This document contains no calculations or measurements, only machine-learned estimates of what each named method would give. Some random noise has been added.

Within estimated r2SCAN, the interface segregation energy (referenced to the dopant inside the semiconductor, negative if the best interface site attracts it) for the HfGe (FeB type)/Si(001) interface with the Mn_i defect (remark: an idealized interface) comes to -3.17 eV.
For a complex of the H interstitial and the Te-on-O substitution at nearest-neighbour separation in bixbyite Sc2O3, the defect-pair binding energy (all species neutral, positive for attraction) at the estimated HSE06 level of theory is about -0.11 eV.
Property: full dissociation energy (cost of separating the cluster into a vacancy and individual dopants, all neutral); system: a vacancy with two P and one N on neighbouring lattice sites in Ge (Fd-3m); estimated HSE06 value: 4.55 eV.
The estimated HSE06 functional places the neutral-pair binding energy for the Pd_i defect adjacent to Y at a site normally held by Ge in quartz-type GeO2 at 5.0 eV.
Turning to Rh(001) on scheelite-type BaWO4(001) with B at 11.1 atoms per nm² where the two meet (remark: not checked against measurements), the estimated r2SCAN relaxed work of separation amounts to 0.63 J/m².
Within the estimated HSE06 approximation, the association energy (energy released on pairing, with all species neutral) for a complex of the Ti-on-In substitution and an extra Ti atom between lattice sites at nearest-neighbour separation in bixbyite In2O3 takes the value -0.1 eV.
The table lists the estimated HSE06 neutral-state binding energy for a single S interstitial paired with a single Pd atom replacing Si at nearest-neighbour distance in silicon as 1.3 eV.
For Cr(110)/scheelite-type PbWO4(101) with Cr at an areal density of 5.6 nm^-2 between film and substrate (remark: not checked against measurements), the relaxed adhesion energy (work per area to split the interface, minimized over which surface keeps the impurity) expected from estimated r2SCAN is 1.78 J/m2.
For an extra Al atom between lattice sites at the interface of Si(001) with an overlayer of Er5Si3 (remark: an idealized interface), the estimated r2SCAN segregation energy (dopant energy at the best interface site minus that inside the semiconductor) is -2.5 eV.
What does estimated HSE06 give for the pair stabilization energy (energy saved by combining two neutral defects into a neutral complex) of Zn substituting for Be adjacent to one Ag atom in place of a host Be atom in BeO? 0.4 eV.
Estimated HSE06 neutral-pair binding energy (positive when the pair is more stable than its separate neutral parts) for the Ru_Ge substitutional defect and interstitial Zr in adjacent positions in the SiGe lattice: 1.88 eV.
The value we adopt for the estimated r2SCAN segregation energy (best interface site versus semiconductor bulk, negative values favour pile-up) of the Te_Si substitutional defect in the interfacial region of ScGe/Si(110) (remark: an idealized interface) is about -2.27 eV.
According to estimated r2SCAN, the interfacial segregation energy for substitutional Mg on the Si site at the interface of Si(111) with an overlayer of Lu3Si5 (AlB2 type with ordered vacancies) (remark: an idealized interface) equals -1.47 eV.
For a defect pair in GeO2 (P42/mnm) with one As atom in place of a host O atom next to a single Si atom replacing O, the binding energy (drop in energy from two distant neutral defects to one neutral pair) expected from estimated HSE06 is 0.53 eV.
The table lists the estimated HSE06 binding energy for a pair of adjacent defects in Si comprising the Cl interstitial and Na at an interstitial site (remark: all defects neutral) as 1.24 eV.
The predicted interface segregation energy (referenced to the dopant inside the semiconductor, negative if the best interface site attracts it) for interstitial Co sitting between the K film and the Si(001) surface (remark: an idealized interface), using estimated r2SCAN, is -0.7 eV.
The short answer is that the estimated r2SCAN+rVV10 work of separation (relaxed, with the impurity staying on whichever surface gives the lower energy) for Co(0001)/Ti-ended PbTiO3(100) (tetragonal perovskite structure) with 6.1 atoms/nm² of Cr between film and substrate (remark: this method failed a lab check: a work of adhesion's change between two substrates) is 2.1 J/m2.
With exchange and correlation described by estimated r2SCAN, the separation energy per unit area (after relaxation, impurity kept on the side that minimizes the energy) for the Ta(110)/rock salt-type HfC(001) junction incorporating F at a dose of 5.6e14 cm^-2 (remark: not checked against measurements) is about 1.0 J/m².
